Surrogate-model predictions

ML-predicted r²SCAN+rVV10 run on Pt₃Te₄ (0001)/ThO₂ (111) junction (remark: this method failed a lab check: work of separation) finished: work of separation = 0.69 J/m²
ML-predicted r²SCAN+rVV10 run on P63/mmc Os(0001) on Pm-3n V3Si(110) finished: work of separation = 5.7 J/m²
ML-predicted r²SCAN+rVV10 run on AgBr (100)/Ba₃P₂O₈ (0001) junction finished: work of separation = 0.43 J/m²
ML-predicted r²SCAN+rVV10 run on Pt₃Ge₂ (100)/PtCoO₂ (0001) junction finished: work of separation = 4.62 J/m²
ML-predicted r²SCAN+rVV10 run on MoC (11-20)/HfH₂ (101) junction finished: work of separation = 3.63 J/m²
ML-predicted r²SCAN+rVV10 run on film of Ir (111) on Ti-terminated 211 MAX-structured Ti₂SC (0001) (remark: this method has passed no lab check, and failed one on pairs that react) finished: work of separation = 5.93 J/m²
ML-predicted r²SCAN+rVV10 run on film of V (110) on δ-MoN-structured MoN (0001) (remark: this method has passed no lab check, and failed one on pairs that react) finished: work of separation = 6.24 J/m²
ML-predicted r²SCAN+rVV10 run on NaInSe₂ (01-12)/Sr₄P₂O (101) junction finished: work of separation = 0.56 J/m²